Properties predicted by machine learning for real and hypothetical materials (not simulated directly)

La2ZrNb4Ga2 (C222) was studied in ML-DFT (r2SCAN), where its predicted energy band gap equals 0.0 eV.
Ti3NbC4 (Cmmm) was studied in ML-r²SCAN+rVV10, where its predicted energy band gap equals 0.0 eV.
Within ML-r²SCAN+rVV10, Pu(HSbO$_{3}$)$_{2}$ (#164) is found to have a predicted energy band gap of 1.2 eV.
Within ML-DFT (r2SCAN), Co$_{3}$Ni$_{12}$Rh (#62) is found to have a predicted energy band gap of 0.0 eV.
Ti$_{13}$O$_{22}$ (#131) was studied in ML-r²SCAN+U+rVV10, where its predicted energy band gap equals 0.2 eV.
Within ML-DFT (r2SCAN), Al$_{3}$Ni$_{4}$Ge$_{8}$Pd (#164) is found to have a predicted energy band gap of 0.0 eV.
CeHo2Sn2GeS3 (Pnma) was studied in ML-DFT (r2SCAN) (remark: 4f levels left out), where its predicted energy band gap equals 0.0 eV.
Within ML-DFT (r2SCAN), Na4SiSe4 (Pnma) is found to have a predicted energy band gap of 2.8 eV.
LaMnCoSi$_{2}$ (#129) was studied in ML-DFT (r2SCAN), where its predicted energy band gap equals 0.0 eV.
Within ML-DFT (r2SCAN), CaCuPo$_{2}$Se$_{4}$ (#99) is found to have a predicted energy band gap of 0.0 eV.
Within ML-r²SCAN+U, K5LiMnSi2O8 (C2/c) is found to have a predicted energy band gap of 3.0 eV.
Pr3Sm2Sb5Mo10O45 (C2/c) was studied in ML-DFT (r2SCAN) (remark: 4f levels left out), where its predicted energy band gap equals 3.2 eV.
Sr$_{3}$GeS$_{2}$ (#12) was studied in ML-r²SCAN+rVV10, where its predicted energy band gap equals 0.1 eV.
Within ML-DFT (r2SCAN), BiMg$_{2}$NO$_{6}$ (#146) is found to have a predicted energy band gap of 2.3 eV.
Within ML-DFT (r2SCAN), FRuPt (#63) is found to have a predicted energy band gap of 0.0 eV.
Within ML-r²SCAN+U, RbRu(SO$_{4}$)$_{2}$ (#14) is found to have a predicted energy band gap of 1.0 eV.